Calculated results with some random noise added

monoclinic ZrO2, substitutional Ge on the Zr site as a nearest neighbour of the Y_Zr substitutional defect by approximate HSE06 → 0/-1 ionization level above the VBM 1.15 eV
HfO2 in Pca21, Sc in place of one Hf atom next to substitutional Sc on the Hf sublattice by approximate HSE06 → neutral binding energy 0.97 eV
4H-SiC in P63mc, Al on Si's site next to vanadium (V, which isn't a vacancy) on Si's site by approximate HSE06 hybrid DFT → complex binding energy for (Al_Si–vanadium_Si) (q = 0) formed from Al_Si (q = -1) + vanadium_Si (q = +1) (energy cost of separating the pair) 0.42 eV
monoclinic Ga2O3, Li substituting for Ga paired with a Sn_Ga substitution by approximate HSE06 → binding energy (positive if they attract) (between neutral defects) 3.23 eV
hexagonal La2O3 in P-3m1, missing La atom next to a V_O vacancy by approximate HSE06 → transition level for -1/-2 relative to the VBM 4.39 eV
C in Fd-3m, complex of an O_C substitution and Sn at a C site by approximate HSE06 → thermodynamic charge transition level (-1/-2) from the valence band 4.24 eV
alpha-Al2O3, missing O atom beside the Al vacancy by approximate HSE06 → transition level above valence band (-1/-2) 5.05 eV
bulk 2H-WSe2, nearest-neighbour configuration of Nb on the W sublattice and interstitial H by approximate HSE06 → binding energy, neutral complex from neutral partners 2.11 eV
cubic Sc2O3, nearest-neighbour configuration of Al substituting for Sc and one Al atom in place of a host Sc atom by approximate HSE06 → +1/0 level, VBM-referenced 0.59 eV
zinc-blende SiGe, single F interstitial directly beside the V_Ge defect, an ordered alloy by approximate HSE06 (remark: v_Ge–F_i(+1) can rearrange into a lower defect; v_Ge–F_i can rearrange into a lower defect; v_Ge(0) can rearrange into a lower defect; F_i(+1) can rearrange into a lower defect; F_i can rearrange into a lower defect) → binding energy (positive if they attract) (v_Ge(0) + F_i(+1) → v_Ge–F_i(+1)) 2.63 eV
rutile GeO2, 1NN complex of substitutional As on the Ge site with the O monovacancy by approximate HSE06 → location of ε(+1/-1) above the valence band edge 3.93 eV
wurtzite ZnO in P63mc, first-neighbour pair formed by one Sn atom in place of a host Zn atom and Li on the Zn sublattice by approximate HSE06 (remark: Li_Zn probably holds its hole too weakly here) → binding energy (positive if they attract) (Li_Zn(-1) + Sn_Zn(+2) → Li_Zn–Sn_Zn(+1)) 0.81 eV